Surrogate-model predictions:

VIrP [Pnma] by ML-r²SCANh (remark: without LO-TO splitting) -> ω_max(Γ) 455 cm⁻¹
GaAs0.9375Sb0.0625/ZnS on GaAs(001) by ML-HSE06 + spin-orbit coupling (remark: this method failed a lab check) -> CBO (ZnS − GaAs0.9375Sb0.0625) 0.19 eV
BiLa3S6 [Pmn21, No. 31], (010) surface plane by ML-r²SCAN+rVV10 -> ionization potential 5.83 eV
ZnCd4Se5 [R3m] by ML-r²SCAN+rVV10 (remark: without LO-TO splitting) -> ω_max(Γ) 221 cm⁻¹
Pb5Hg7Ag2Nb4CS5 [Fddd, No. 70] by ML-HSE -> predicted VBM–CBM gap 0.00 eV
P63/mmc AuSn(0001) on F-43m CdSe(100) by ML-r²SCAN+rVV10 with HSE06 band edges (remark: this method failed a lab check) -> Schottky barrier Φn 0.16 eV
magnesium metasilicate (MgSiO3) [C2/m, No. 12], (100) surface plane by ML-GGA-PBEsol -> ionization potential 7.04 eV
Eu2MnB2O6 [C2/m, No. 12], for T = 300 K by ML-r²SCAN -> lattice thermal conductivity κl in the absence of isotopic disorder 2.82 W/m·K
MoSmO3 [Pnma, No. 62] by ML-r²SCAN+U -> G-modulus 71 GPa
Tl3W deposited on amorphous Al2O3, with 4.5 O/nm² at the interface by ML-r²SCAN (remark: a learned potential made the glass; this method failed a lab check) -> effective work function of the metal on the dielectric 4.57 eV
Co8Ti4Pt [P-43m, No. 215] by ML-r²SCAN -> predicted VBM–CBM gap 0.00 eV
Nb4CsBr11 [Pmma, No. 51] by ML-r²SCAN+rVV10 -> hole mass 3.3 m_0
Ir4NiAu2Ge3 [P-4m2, No. 115] by ML-r²SCAN -> free-carrier plasma frequency 3.35 eV
SnAl3Cu8Ti4 [Pm-3m, No. 221] by ML-r²SCAN -> formation enthalpy -0.29 eV per atom
Ru4Al18SrBa [P-42m, No. 111] by ML-r²SCAN -> G-modulus 65 GPa
NiP3/β-Ga2O3 (001) Schottky contact by ML-r²SCAN with HSE06 band edges (remark: this method failed a lab check) -> Schottky barrier Φn 0.77 eV